Q: What does ML-r2SCAN give for Sc<sub>2</sub>V<sub>5</sub>Sb<sub>4</sub>IrN<sub>3</sub> (I4/mmm)?
A: The Poisson's ratio σ is 0.266.

Task: estimate the ML-r2SCAN result for Er<sub>3</sub>Sb<sub>8</sub>As<sub>18</sub>P<sub>16</sub> (I222).
Answer: Poisson's ratio σ 0.253

Q: What does ML-r2SCAN give for Ac2Ga4O9 (Pbam)?
A: The Poisson's ratio σ is 0.309.

Task: estimate the ML-r2SCAN result for WPd<sub>3</sub>Pt<sub>4</sub> (I4/mmm).
Answer: Poisson's ratio σ 0.338

Task: estimate the ML-r2SCAN result for CaCu<sub>4</sub>Pd<sub>5</sub> (P4/mmm).
Answer: Poisson's ratio σ 0.366

Q: What does ML-r2SCAN give for cadmium sulfite (P2<sub>1</sub>/m)?
A: The Poisson's ratio σ is 0.322.

Task: estimate the ML-r2SCAN result for Ca<sub>2</sub>MnNi<sub>3</sub>As<sub>4</sub> (P-4m2).
Answer: Poisson's ratio σ 0.306

Q: What does ML-r2SCAN give for thorium monosilicide (Fm-3m)?
A: The Poisson's ratio σ is 0.266.

Task: estimate the ML-r2SCAN result for CaZnSe2 (P4/mmm).
Answer: Poisson's ratio σ 0.270

Task: estimate the ML-r2SCAN result for BaZrPt<sub>2</sub>Cu<sub>2</sub>In<sub>2</sub> (P-4m2).
Answer: Poisson's ratio σ 0.355

Q: What does ML-r²SCAN+rVV10 give for C<sub>6</sub>Br<sub>4</sub>Ag<sub>2</sub>N<sub>4</sub> (P2<sub>1</sub>/c)?
A: The Poisson's ratio σ is 0.322.

Q: What does ML-r2SCAN give for Si<sub>2</sub>Ni<sub>6</sub>Ir<sub>8</sub>Pd (C2/m)?
A: The Poisson's ratio σ is 0.305.

Q: What does ML-r²SCAN+rVV10 give for Ca<sub>2</sub>PbSe<sub>3</sub> (Immm)?
A: The Poisson's ratio σ is 0.248.

Q: What does ML-r2SCAN give for SmZn5 (P6/mmm)?
A: The Poisson's ratio σ is 0.260.

Task: estimate the ML-r2SCAN result for Ta<sub>3</sub>Mn<sub>4</sub>Mo (P4/mmm).
Answer: Poisson's ratio σ 0.294

Task: estimate the ML-r2SCAN result for BaSeO4 (C2/c).
Answer: Poisson's ratio σ 0.327